compound  space group  theory  Young's modulus [GPa]
Ce2U3SiBiSb6  No. 12  ML-r2SCAN+rVV10  97
LuPdO  No. 25  ML-r2SCAN  107
YNbGaC  No. 187  ML-r2SCAN  188
Al5Ga2N7  P31  ML-r2SCAN  318
CeThNiCuSi2  No. 156  ML-r2SCAN  144
ZrZnP2  Pmmn  ML-r2SCAN  146
As5MgIn6  No. 71  ML-r2SCAN  76
Zr2Ni2Ga  No. 136  ML-r2SCAN  155